# Learned estimates of DFT results (not calculations)

With ML-DFT-r2SCAN, we obtain for melt-quenched amorphous Co-Si-Ta (16 at.% Si and 6 at.% Ta, balance Co) (remark: a learned potential made the glass; the modulus is about 15% above a fully relaxed glass's) a Young's modulus of 173 GPa.
With ML-DFT-r2SCAN, we obtain for melt-quenched amorphous Ni-Fe-Zr (22 at.% Fe and 10 at.% Zr, balance Ni) (remark: a learned potential made the glass) a density of 8.46 g/cm³.
With ML-r2SCAN with HSE06 band edges, we obtain for As on Cu's site in Ca3Mn2Cu2As4 [P-3m1] (remark: further charges may be stable) a transition level above valence band (+1/0) of 0.12 eV.
Calculations on Mg$_{21}$Zn$_3$Ir$_8$O$_{40}$ (magnesium zinc iridium oxide) [R3m] with ML-DFT-PBEsol yield an energy of formation of -1.99 eV per atom.
Calculations on the (010) face of CsRbCdSnTe$_4$ [I222] with ML-r2SCAN+rVV10 yield an ionization potential of 3.95 eV.
Calculations on Sn vacancy in In2SnO5 [Cc] with ML-DFT-HSE06 (remark: further charges may be stable) yield a transition level above valence band (0/-1) of 1.95 eV.
With ML-r2SCAN with HSE06 band edges, we obtain for a copper atom occupying a zinc lattice site in Zn$_2$SnO$_4$ (zinc tin oxide) [Imma] (in the growth that favours it most) (remark: further charges may be stable) a formation energy with Fermi level in mid gap of 0.31 eV.
With ML-r2SCAN+rVV10, we obtain for glassy niobium silicon hafnium oxide (Nb$_{0.71}$Si$_{0.17}$Hf$_{0.12}$O$_{2.355}$) (remark: a learned potential made the glass) a density of 4.31 g/cm³.
Calculations on glassy indium tin aluminum silicon oxide (In$_{0.44}$Sn$_{0.28}$Al$_{0.23}$Si$_{0.05}$O$_{1.665}$) with ML-r2SCAN+rVV10 (remark: a learned potential made the glass) yield a formation energy of -2.14 eV/atom.
With ML-DFT-r2SCAN, we obtain for CaIr2Si [Pmmn] a bulk modulus of 128 GPa.
Calculations on Ca$_2$MnNi$_3$As$_4$ (calcium manganese nickel arsenide) [C222$_1$] with ML-DFT-r2SCAN yield an energy of formation of -0.74 eV per atom.
Calculations on Zn4InBWO10 [P-1, triclinic] with ML-DFT-r2SCAN yield an energy of formation of -1.94 eV per atom.
With ML-r2SCAN+rVV10, we obtain for glassy BSiAlON (17.5 at.% B, 14.1 at.% Si, 10 at.% Al, 36.2 at.% O and 22.2 at.% N) (remark: a learned potential made the glass) a density of 2.46 g/cm³.
Calculations on intermetallic MnRhZn$_6$ [P2$_1$2$_1$2$_1$] with ML-DFT-HSE06 yield an estimated band gap of 0.00 eV.
With ML-r2SCAN+rVV10, we obtain for glassy tin germanium bismuth oxide (Sn$_{0.65}$Ge$_{0.3}$Bi$_{0.05}$O$_{1.975}$) (remark: a learned potential made the glass) a Young's modulus of 101 GPa.
Calculations on YRu2CS [Cmcm] with ML-DFT-r2SCAN yield a shear modulus of 69 GPa.